| crystal | functional | remark | conduction band lineup (insulator measured from the semiconductor) [eV] |
|---|---|---|---|
| Y₀.₇Si₀.₃O₁.₄₁N₀.₁₆–InGaAs₂ interface | ML-r²SCAN with hybrid band edges | a learned potential made the glass; this method failed a lab check | 3.00 |